Crystal, Space group, Method, Hydrostatic bulk modulus [GPa]
Sr2BiSe4, "Pbam, #55", ML-r2SCAN meta-GGA, 44
LaAlH6O6, P63/m, ML-r2SCAN meta-GGA, 68
VAg5Au4, "P4/mmm, #123", ML-r2SCAN meta-GGA, 121
TiMn2CrCu3Mo2C3, I4/mmm, ML-r2SCAN meta-GGA, 180
SbTlSn2Te4, I-4m2, ML-r2SCAN+rVV10, 37
FePdF6, R-3, ML-r2SCAN+U, 25
Sc2Ag2Al, "Immm, #71", ML-r2SCAN meta-GGA, 84
HfAu4In, "C2/m, #12", ML-r2SCAN meta-GGA, 136
KMg5Sn2, R-3m, ML-r2SCAN meta-GGA, 29
LaYIr4In2, P-6m2, ML-r2SCAN meta-GGA, 133
LaFeZnGa2, "Pmc2_1, #26", ML-r2SCAN meta-GGA, 77
Ta4CoGa3, "Pmm2, #25", ML-r2SCAN meta-GGA, 191